Estimates from a network trained on simulations (not first-principles results)

Compound	Space group	System	Functional	Result
Co3ZnGa3	P63/mmc	(10-10) surface	ML-DFT-r2SCAN	surface energy γ 1.44 J/m^2
ordered Mg0.5Cd0.5Te	P-1, #2	-	ML-r2SCAN and r2SCAN+rVV10	static relative permittivity 8.9